{"compound": "calcium sulphate", "space_group": "No. 63", "system": "substitutional chlorine on the oxygen site", "method": "ML-r²SCAN with HSE06 band edges", "remark": "further charges may be stable", "transition level above valence band (0/-1) [eV]": 4.0}
{"compound": "Na3SbO3", "space_group": "No. 217", "system": "substitutional fluorine on the oxygen site", "method": "ML-r²SCAN with HSE06 band edges", "remark": "further charges may be stable", "transition level above valence band (0/-1) [eV]": 2.8}
{"compound": "KRb3Se4S4", "space_group": "No. 30", "system": "sulfur vacancy", "method": "ML-DD-RSH-CAM", "remark": "further charges may be stable", "transition level above valence band (0/-1) [eV]": 2.7}
{"compound": "chalcopyrite cadmium silicon diphosphide", "system": "substitutional platinum on the cadmium site", "method": "ML-r²SCAN with HSE06 band edges", "remark": "further charges may be stable", "transition level above valence band (0/-1) [eV]": 0.9}
{"compound": "CdAl4As4S", "space_group": "R3m", "system": "As vacancy", "method": "ML-r²SCAN with HSE06 band edges", "remark": "further charges may be stable", "transition level above valence band (0/-1) [eV]": 1.5}
{"compound": "NbO(AsO4)", "space_group": "No. 85", "system": "substitutional tellurium on the oxygen site", "method": "ML-hybrid DFT (HSE06)", "remark": "further charges may be stable", "transition level above valence band (0/-1) [eV]": 3.8}
{"compound": "AgPtO2", "space_group": "No. 10", "system": "interstitial hydrogen atom", "method": "ML-hybrid DFT (HSE06)", "remark": "further charges may be stable", "transition level above valence band (0/-1) [eV]": 1.7}
{"compound": "CdZn4Se5", "space_group": "No. 160", "system": "substitutional nitrogen on the selenium site", "method": "ML-r²SCAN with HSE06 band edges", "remark": "further charges may be stable", "transition level above valence band (0/-1) [eV]": 0.1}
{"compound": "Ag2Zr(SeO3)2F2", "space_group": "No. 64", "system": "substitutional tantalum on the zirconium site", "method": "ML-hybrid DFT (HSE06)", "remark": "further charges may be stable", "transition level above valence band (0/-1) [eV]": 2.8}
{"compound": "barium magnesium carbonate", "space_group": "No. 167", "system": "substitutional lanthanum on the barium site", "method": "ML-DD-RSH-CAM", "remark": "further charges may be stable", "transition level above valence band (0/-1) [eV]": 7.0}
{"compound": "NaCa2Si3O8(OLi)", "space_group": "No. 2", "system": "lithium vacancy", "method": "ML-r²SCAN with HSE06 band edges", "remark": "further charges may be stable", "transition level above valence band (0/-1) [eV]": 1.7}
{"compound": "Sc4Al6Ag10Po2Te3Se15", "space_group": "No. 1", "system": "tellurium vacancy", "method": "ML-hybrid DFT (HSE06)", "remark": "further charges may be stable", "transition level above valence band (0/-1) [eV]": 1.2}
{"compound": "Sr4Zr3TiO12", "space_group": "No. 2", "system": "strontium-on-zirconium antisite", "method": "ML-r²SCAN with HSE06 band edges", "remark": "further charges may be stable", "transition level above valence band (0/-1) [eV]": 1.0}
{"compound": "germanium(IV) sulfide", "space_group": "No. 14", "system": "substitutional chlorine on the sulfur site", "method": "ML-hybrid DFT (HSE06)", "remark": "further charges may be stable", "transition level above valence band (0/-1) [eV]": 2.3}
{"compound": "Te", "space_group": "P3121", "system": "N on Te's site", "method": "ML-r²SCAN+rVV10 with HSE06 band edges", "remark": "further charges may be stable", "transition level above valence band (0/-1) [eV]": 0.0}
{"compound": "CaAg2SiSe4", "space_group": "No. 23", "system": "interstitial hydrogen atom", "method": "ML-hybrid DFT (HSE06)", "remark": "further charges may be stable", "transition level above valence band (0/-1) [eV]": 0.0}
{"compound": "Ga8SbAs7", "space_group": "No. 216", "system": "substitutional carbon on the antimony site", "method": "ML-r²SCAN with HSE06 band edges", "remark": "further charges may be stable", "transition level above valence band (0/-1) [eV]": 0.0}
{"compound": "Y3ScO6", "space_group": "No. 148", "system": "substitutional palladium on the scandium site", "method": "ML-hybrid DFT (HSE06)", "remark": "further charges may be stable", "transition level above valence band (0/-1) [eV]": 3.2}
{"compound": "NdAgS2", "space_group": "No. 166", "system": "substitutional nickel on the silver site", "method": "ML-DD-RSH-CAM", "remark": "further charges may be stable; 4f levels left out", "transition level above valence band (0/-1) [eV]": 2.7}
{"compound": "Ag2InGaTe4", "space_group": "No. 82", "system": "substitutional manganese on the gallium site", "method": "ML-hybrid DFT (HSE06)", "remark": "further charges may be stable", "transition level above valence band (0/-1) [eV]": 0.0}
{"compound": "Ag3Sb3O6(PO4)2", "space_group": "P21/c", "system": "P on Sb's site", "method": "ML-hybrid DFT (HSE06)", "remark": "further charges may be stable", "transition level above valence band (0/-1) [eV]": 2.1}
{"compound": "Na3InN2", "space_group": "P21/c", "system": "N vacancy", "method": "ML-DD-RSH-CAM", "remark": "further charges may be stable", "transition level above valence band (0/-1) [eV]": 2.4}
{"compound": "BaMgS2", "space_group": "No. 62", "system": "substitutional nickel on the sulfur site", "method": "ML-r²SCAN+rVV10 with HSE06 band edges", "remark": "further charges may be stable", "transition level above valence band (0/-1) [eV]": 2.4}
{"compound": "Ca2CO4", "space_group": "No. 62", "system": "substitutional indium on the carbon site", "method": "ML-hybrid DFT (HSE06)", "remark": "further charges may be stable", "transition level above valence band (0/-1) [eV]": 2.5}
{"compound": "beryllia", "space_group": "No. 136", "system": "substitutional lithium on the beryllium site", "method": "ML-r²SCAN with HSE06 band edges", "remark": "further charges may be stable", "transition level above valence band (0/-1) [eV]": 1.8}
{"compound": "Li2Mg2Te3", "space_group": "No. 63", "system": "tellurium-on-magnesium antisite", "method": "ML-hybrid DFT (HSE06)", "remark": "further charges may be stable", "transition level above valence band (0/-1) [eV]": 1.8}
{"compound": "CH3N4NaO2", "space_group": "No. 14", "system": "nitrogen-on-hydrogen antisite", "method": "ML-hybrid DFT (HSE06)", "remark": "further charges may be stable", "transition level above valence band (0/-1) [eV]": 4.4}
{"compound": "NaMgScTeSe2", "space_group": "No. 166", "system": "selenium vacancy", "method": "ML-r²SCAN+rVV10 with HSE06 band edges", "remark": "further charges may be stable", "transition level above valence band (0/-1) [eV]": 1.6}
{"compound": "zinc carbodiimide", "space_group": "No. 122", "system": "substitutional titanium on the zinc site", "method": "ML-DD-RSH-CAM", "remark": "further charges may be stable", "transition level above valence band (0/-1) [eV]": 5.5}
{"compound": "RbTl3Br8", "space_group": "No. 12", "system": "substitutional selenium on the bromine site", "method": "ML-r²SCAN+rVV10 with HSE06 band edges", "remark": "further charges may be stable", "transition level above valence band (0/-1) [eV]": 1.5}
{"compound": "Cd2MgGe2O7", "space_group": "P-421m", "system": "Ga on Ge's site", "method": "ML-hybrid DFT (HSE06)", "remark": "further charges may be stable", "transition level above valence band (0/-1) [eV]": 1.2}
{"compound": "K2Sc2TiS6", "space_group": "No. 12", "system": "potassium-on-scandium antisite", "method": "ML-r²SCAN+rVV10 with HSE06 band edges", "remark": "further charges may be stable", "transition level above valence band (0/-1) [eV]": 0.3}